Surrogate-model predictions

β-Si3N4 (space group P63/m), Ga_Si substitutional defect with substitutional Li on the Si site as its nearest neighbour
functional: ML-predicted HSE06
energy released by the reaction Ga_Si(0) + Li_Si(+1) → Ga_Si–Li_Si(+1): 0.69 eV

4H-SiC, carbon on the silicon site paired with a Li_i interstitial
functional: ML-estimated HSE06
neutral binding energy: 0.66 eV

zinc-blende GaP (space group F-43m), B_Ga substitution next to Sr substituting for Ga
functional: ML-HSE06
energy lowering upon pairing, B_Ga(0) + Sr_Ga(+1) → B_Ga–Sr_Ga(+1): 0.63 eV

α-Al2O3, Si_O-Sn_Al pair
functional: ML-predicted HSE06
remark: shallow levels aren't counted
charge transition level (0/-1) below the conduction band minimum: 3.72 eV

bixbyite In2O3, nearest-neighbor pair of titanium in place of one indium atom and arsenic on the oxygen site
functional: surrogate HSE06
remark: shallow levels aren't counted
thermodynamic charge transition level (+6/+4) from the valence band: 0.95 eV

o-HfO2 (space group Pca21), first-neighbour pair formed by the Cu-on-Hf substitution and N at a site normally held by O
functional: surrogate HSE06
binding energy (positive if they attract) (Cu_Hf(0) + N_O(+3) → Cu_Hf–N_O(+3)): 3.58 eV

silicon, Se on Si's site next to interstitial F
functional: ML-HSE06
binding energy evaluated at the conduction band's bottom: 0.84 eV

wurtzite ZnO (space group P63mc), V_O-Ni_i complex
functional: ML-predicted HSE06
remark: shallow levels aren't counted
transition level above valence band (+1/0): 2.31 eV

HfZrO4 (space group Pc), Zn on Hf's site next to a vacancy of Hf, an ordered alloy
functional: ML-predicted HSE06
binding energy, neutral complex from neutral partners: 1.4 eV

InGaAs2 (space group P-4m2), Ru migration by the interstitial mechanism, ordered zinc-blende, charge +1
functional: ML-predicted r2SCAN
energy barrier for diffusion (excluding formation): 0.54 eV

h-BN (space group P63/mmc), Ge on B's site next to Si on B's site
functional: estimated HSE06
neutral binding energy: 1.41 eV

AlAs (space group F-43m), Mo migration by the interstitial mechanism, zinc-blende, charge +1
functional: ML-r2SCAN
long-range migration barrier: 1.23 eV

2H-MoS2 (space group P63/mmc), Y at a Mo site paired with a vacant S site
functional: ML-estimated HSE06
remark: shallow levels aren't counted
ε(0/-1) above the valence band maximum: 0.08 eV

wurtzite AlN (space group P63mc), nearest-neighbor pair of zinc replacing an aluminum atom and zinc on the aluminum site
functional: ML-HSE06
remark: shallow levels aren't counted
ε(0/-1) − E_V: 0.81 eV

diamond, nearest-neighbor pair of a manganese atom at an interstitial site and lanthanum on the carbon site
functional: ML-estimated HSE06
remark: shallow levels aren't counted
transition level for +1/0 relative to the VBM: 3.19 eV

cassiterite (SnO2), La atom occupying a Sn site next to Zr in place of one Sn atom
functional: ML-HSE06
energy released by the reaction La_Sn(+1) + Zr_Sn(0) → La_Sn–Zr_Sn(+1): 0.48 eV